| Formula | Symmetry | Functional | Static k value |
|---|---|---|---|
| tetragonal BaSr₂CaS₄ | I4/mmm, No. 139 | ML-r2SCAN and r2SCAN+rVV10 | 12.8 |